Approximate values: calculated results with some random noise added.

The approximate r²SCAN prediction for the impurity segregation energy (interface minus bulk GaN) of the As-on-N substitutional defect at the interface of In₀.₂₅Ga₀.₇₅N on (0001)-oriented GaN (0.71×10¹⁴ per cm²) is about -0.58 eV.
For an interfacial Al_Ge or Al_Si defect in the Si₀.₅Ge₀.₅/Si(110) heterostructure (0.6×10¹⁴ per cm²) (remark: the alloy is an ordered stand-in), approximate r²SCAN gives the E(impurity at interface) − E(impurity in bulk Si) as -0.32 eV.
According to approximate HSE06 with spin–orbit coupling, the electron barrier from GaAs₀.₈₇₅P₀.₁₂₅ into AlAs₀.₂₅P₀.₇₅ for the GaAs₁₋ₓPₓ (x = 0.125)/AlAs₁₋ₓPₓ (x = 0.75) heterojunction, pseudomorphic on GaAs(001) equals about -0.02 eV.
Estimated hole barrier from NaF into SiO₂ for Fm-3m NaF(100) on P41212 SiO2(001) (approximate r²SCAN+rVV10 with HSE06 band edges): about -0.11 eV.
Estimated E_f^vac for Al migration by the vacancy mechanism in Ag (Fm-3m, fcc, on Ag's site, paired with a vacancy of Ag) (approximate r²SCAN): 0.9 eV.
For the In₀.₁₂₅Al₀.₈₇₅As₀.₃₇₅P₀.₆₂₅/In₀.₁₈₇₅Al₀.₈₁₂₅As₀.₁₈₇₅P₀.₈₁₂₅ heterojunction, pseudomorphic on AlP(001), the hole barrier from In₀.₁₂₅Al₀.₈₇₅As₀.₃₇₅P₀.₆₂₅ into In₀.₁₈₇₅Al₀.₈₁₂₅As₀.₁₈₇₅P₀.₈₁₂₅ expected from approximate HSE06 with spin–orbit coupling is -0.17 eV.
Property: hole barrier from BiOI into Sb₂Te₃; system: a bilayer with antimony telluride on top of bismuth oxyiodide (remark: this method failed a lab check: barrier for holes); approximate r²SCAN+rVV10 with HSE06 band edges value: about -1.62 eV.
At the approximate r²SCAN+rVV10 with HSE06 band edges level, the electron barrier from Mo₀.₇₅W₀.₂₅S₂ into PtTeSe for a bilayer with PtTeSe on top of MoₓW₁₋ₓS₂ (x = 0.75) is about -0.18 eV.
With exchange and correlation described by approximate r²SCAN+rVV10 with HSE06 band edges, the electron barrier from La₂O₃ into ScAlN₂ for Pmc21 ScAlN2(010) [wurtzite (10-10)] on P-3m1 La2O3(0001) is about 0.25 eV.
For reference, the approximate HSE (4+/3+) transition level above the valence band for Cl on C's site next to a vacancy of C in 4H-SiC (P63mc) (remark: Cl_C–v_C(+4) may not be converged) is about 0.21 eV.
For reference, the approximate HSE Eb (neutral pair from neutral constituents, > 0 is attractive) for As on Si's site next to B on Si's site in α-quartz SiO2 (P3221) is about 3.7 eV.
We consider the Mg(Hf)–Y(Hf) complex in ordered Hf₀.₅Zr₀.₅O₂ (Pc, #7, an ordered alloy) (remark: Mg_Hf–Y_Hf can rearrange into a lower defect; the host may rearrange around Mg_Hf(0)), for which the approximate HSE Eb (neutral pair from neutral constituents, > 0 is attractive) is about 1.1 eV.
Turning to a bilayer with tin monosulfide on top of molybdenum sulfide selenide, the approximate r²SCAN+rVV10 with HSE06 band edges electron barrier from MoSeS into SnS amounts to about 1.51 eV.
The value we adopt for the approximate HSE Eb (neutral pair from neutral constituents, > 0 is attractive) of the In(Cd)–P(Te) complex in zinc-blende cadmium telluride (F4̄3m, #216) is 2.32 eV.
Approximate r²SCAN (VASP, relaxed) puts the change in electron Schottky barrier height for a-Zr₀.₅₀Si₀.₅₀/Si (contact sample 3, dopant: B_Si, plane 2, site 1, NN: 4 Si) at 0.27 eV.
Here the electron barrier from K₀.₅Na₀.₅TaO₃ into SrTiO₃ for the KₓNa₁₋ₓTaO₃ (x = 0.5)/strontium titanate heterojunction, pseudomorphic on K₀.₅Na₀.₅TaO₃(001) (remark: this method failed a lab check: barrier for electrons) is given by approximate dielectric-dependent hybrid with spin–orbit coupling as about 0.10 eV.
The approximate PBE0 prediction for the (0/-) acceptor level above the valence band of Ca on Zr's site next to Y on Zr's site in monoclinic ZrO2 (P21/c) (remark: the host may rearrange around Ca_Zr–Y_Zr(0); the host may rearrange around Ca_Zr–Y_Zr(-1)) is 1.7 eV.
Question: For La migration by the vacancy mechanism in Al2O3 (C2/m, θ-phase, on Al's site, paired with a vacancy of Al, charge -3) (remark: The r2SCAN search in the smaller supercell gave a path whose top lies 0.3 eV above this path's highest saddle in that same cell), what is the migration barrier height along [0 1 0] in approximate HSE? Answer: about 2.7 eV.
